{"compound": "AlxGa1−xP (x = 0.25)/AlAs1−xPx (x = 0.4375) heterojunction on a (001) GaAs substrate", "method": "ML-HSE06 with spin–orbit coupling", "remark": "this method failed a lab check", "conduction band lineup (AlAs0.5625P0.4375 measured from Al0.25Ga0.75P) [eV]": -0.08}
{"compound": "SrN6(011)/Rh2S3(001) stack, fit 2", "method": "ML-r2SCAN+rVV10", "remark": "this method failed a lab check", "work of separation [J m⁻²]": 0.64}
{"compound": "hexagonal ThNi4Co", "space_group": "No. 187", "system": "(21-30) surface", "method": "ML-DFT-r2SCAN", "specific surface energy [J m⁻²]": 2.08}
{"compound": "P63/mmc Ru(0001) on R-3m RbSmO2(10-14)", "method": "ML-r2SCAN+rVV10", "remark": "this method failed a lab check", "work of separation [J m⁻²]": 1.05}